# A fitted model's guesses for possibly hypothetical materials

Calculations on amorphous Zn0.6Si0.4O1.4 on GaN with ML-r2SCAN with hybrid band edges (remark: a learned potential made the glass; this method failed a lab check) yield an electron barrier of 1.4 eV.
With ML-r2SCAN with hybrid band edges, we obtain for the a-N0.7Ta0.3O1.8/4H-SiC heterojunction (remark: a learned potential made the glass; this method failed a lab check) an electron barrier of 0.7 eV.
Calculations on the a-B0.7Ge0.3O1.35/GaN heterojunction with ML-r2SCAN with hybrid band edges (remark: a learned potential made the glass; this method failed a lab check) yield an electron barrier of 3.3 eV.
Calculations on the a-Al0.5B0.5O0.91N0.39/Si heterojunction with ML-r2SCAN with hybrid band edges (remark: a learned potential made the glass; this method failed a lab check) yield an electron barrier of 2.1 eV.
Calculations on the a-Hf0.7Sc0.3O1.35N0.34/Si heterojunction with ML-r2SCAN with hybrid band edges, after melting in r2SCAN (remark: this method failed a lab check) yield an electron barrier of 1.2 eV.
Calculations on the a-Lu0.8Pr0.2O1.5/InAs heterojunction with ML-r2SCAN with hybrid band edges (remark: a learned potential made the glass; this method failed a lab check; 4f levels left out) yield an electron barrier of 3.2 eV.
With ML-r2SCAN with hybrid band edges, we obtain for the a-Lu0.6Y0.4O1.5/Ge heterojunction (remark: a learned potential made the glass; this method failed a lab check) an electron barrier of 2.6 eV.
With ML-r2SCAN with hybrid band edges, we obtain for the a-HfO1.71N0.19/4H-SiC heterojunction (remark: a learned potential made the glass; this method failed a lab check) an electron barrier of 0.6 eV.
Calculations on the a-Ta0.6Si0.4O2.3/Si heterojunction with ML-r2SCAN with hybrid band edges (remark: a learned potential made the glass; this method failed a lab check) yield an electron barrier of 0.9 eV.
Calculations on the a-Sb0.9Ga0.1S2.4/GaN heterojunction with ML-r2SCAN with hybrid band edges (remark: a learned potential made the glass; this method failed a lab check) yield an electron barrier of 1.1 eV.
Calculations on amorphous Ta0.9Ir0.1O2.45 on Ga2AsP with ML-r2SCAN with hybrid band edges (remark: a learned potential made the glass; this method failed a lab check) yield an electron barrier of 0.7 eV.
With ML-r2SCAN with hybrid band edges, we obtain for amorphous Tm0.8Ti0.2O1.6 on monolayer MoSe2 (remark: a learned potential made the glass; this method failed a lab check; 4f levels left out) an electron barrier of 2.5 eV.